Surrogate-model predictions for possibly hypothetical materials (not calculations).

ML-DFT (r2SCAN) gives CeSeS in P21/c a r2SCAN gap without the coupling of 0.28 eV. ML-DFT (r2SCAN) gives Na3TeS3Cl in #160 a r2SCAN gap without the coupling of 2.59 eV. ML-DFT (r2SCAN) predicts that Sc2Ag3BiSe6 in #1 has a r2SCAN gap without the coupling of 0.99 eV. ML-DFT (r2SCAN) predicts that Mg2CdZnS4 in #62 has a r2SCAN gap without the coupling of 2.98 eV.